Formula	Functional	Remark	Electron injection barrier [eV]
Cd(0001) contact to ML MoSSe (Se side down)	ML-r²SCAN+rVV10 with HSE06 band edges	this method failed a lab check	0.49